# ML estimates (not simulated directly)

Formula; Space group; System; Method; Remark; Result
film of chalcopyrite CaGeN2(110) on rhombohedral KNdS2(0001); -; -; ML-r²SCAN+rVV10; this method failed a lab check; work of separation per unit area 0.44 J/m²
Cu; Fm-3m, #225; dilute As impurity; ML-DFT-r2SCAN; -; heat of solution with respect to the pure elemental solute 0.36 eV
amorphous Si63Al37 oxynitride with 72% N; -; -; ML-r²SCAN+rVV10; a learned potential made the glass; density 3.01 g/cc
Ba2CaTeO6; R-3, #148; -; ML-DFT-r2SCAN; -; average linear thermal expansivity at room temperature 10.0 10⁻⁶/K